# Properties predicted by machine learning for materials that may not exist (not first-principles results)

In0.125Ga0.875As/In0.375Ga0.625P on GaAs(001); ML-HSE06 + spin-orbit coupling (remark: this method failed a lab check); conduction-band offset (In$_{0.375}$Ga$_{0.625}$P minus In$_{0.125}$Ga$_{0.875}$As) 0.38 eV
GdGaS3 (space group Pnma); ML-r2SCAN; m$_{h}$* 1.09 m0
bilayer Co(OH)$_{2}$; ML-r2SCAN+rVV10 (remark: this method failed a lab check); work of adhesion (W$_{ad}$) 0.621 J/m2
AuGaS2 (space group Cc), Mn on Ga's site; ML-HSE06 (remark: further charges may be stable); (0/−) level relative to the valence band maximum 0.25 eV
TlHP$_{2}$O$_{7}$ (space group P2$_{1}$/c), neutral V$_\text{P}$ center, P-rich limit; ML-r2SCAN; ΔE$_{f}$ 10.94 eV
β-Ga$_{1.25}$Al$_{0.75}$O$_{3}$/β-Al$_{1.5}$In$_{0.25}$Ga$_{0.25}$O$_{3}$ (substrate: β-AlIn$_{0.25}$Ga$_{0.75}$O$_{3}$($\bar{2}$01)); an ML model of a dielectric-dependent hybrid + spin-orbit coupling (remark: this method failed a lab check); conduction-band offset (β-Al$_{1.5}$In$_{0.25}$Ga$_{0.25}$O$_{3}$ minus β-Al$_{0.75}$Ga$_{1.25}$O$_{3}$) 0.44 eV
film of CaAg on β-Ga$_{2}$O$_{3}$(010); ML-r2SCAN with HSE06 band edges (remark: this method failed a lab check); barrier height Φ$_{Bn}$ 0.19 eV
Al(Pd) alloy at 500 K; ML-r2SCAN; free energy of grain boundary segregation -0.38 eV
interface between BeMo and HfO$_{2}$; ML-r2SCAN (remark: a learned potential made the glass; this method failed a lab check); effective workfunction Φ$_{eff}$ 3.77 eV
Al(Tl) alloy at 800 K; ML-r2SCAN; free energy of grain boundary segregation -0.74 eV
interface between HfSi and Al$_{2}$O$_{3}$; ML-r2SCAN (remark: a learned potential made the glass; this method failed a lab check); effective workfunction Φ$_{eff}$ 3.73 eV
Na$_{24}$V$_{8}$O$_{31}$(O$_{2}$) (space group Cm); ML-HSE06; predicted energy gap 4.19 eV
trigonal PtS$_{2}$(0001) on a hexagonal SrTa$_{4}$O$_{11}$(10$\bar{1}$2) substrate; ML-r2SCAN+rVV10 (remark: this method failed a lab check); ideal work of separation (W$_{sep}$) 0.40 J/m2
Y4V3GeB (space group R3m), (0001) surface; an ML model of the study of adsorption in HSE06+D4 (starting from r2SCAN's structures); energy of adsorption of nitrogen from D4-corrected HSE06 -2.59 eV
Tl(0001) on PbWO4(001) (scheelite structure); ML-r2SCAN+rVV10 (remark: this method failed a lab check); separation work 0.39 J/m2
Mg3Lu on amorphous HfO2; ML-r2SCAN (remark: a learned potential made the glass; this method failed a lab check); effective workfunction Φ$_{eff}$ 3.26 eV